Estimated by a model fitted to DFT

1. zinc-blende GaSb, diffusing Ge interstitials in charge state +2: ML-estimated HSE06 energy barrier for diffusion (excluding formation) 1.22 eV